Estimated by a model fitted to DFT

zinc-blende TeZn, (P_Te + N_Te) complex / ML-HSE / complex binding energy for neutral defects (positive means attraction): -0.23 eV
GeO2 (P42/mnm), Fe diffusing interstitially, rutile, +3 charge state / ML-predicted r²SCAN / migration barrier: 0.84 eV